compound & symmetry & case & functional & remark & trap level E$_t$ − E$_v$ (0/1-) [eV] \\
\hline
Sn$_8$Bi$_3$C$_3$F$_{25}$ & I4/mcm, #140 & $\mathrm{F_{i}}$ defect & ML-r2SCAN+rVV10 with HSE06 band edges & further charges may be stable & 1.00 \\
Be$_2$AmSi$_2$O$_7$ & Pmn2$_1$, #31 & $\mathrm{Ta_{Am}}$ defect & ML-hybrid DFT (HSE06) & further charges may be stable & 3.11 \\
ScAlN2 & Pmc21 & N vacancy & ML-DD-RSH-CAM & further charges may be stable & 3.79 \\
lithium phosphate (Li$_3$PO$_4$) & Pmn2$_1$, #31 & $\mathrm{Dy_{Li}}$ defect & ML-r2SCAN with HSE06 band edges & further charges may be stable; 4f levels left out & 7.17 \\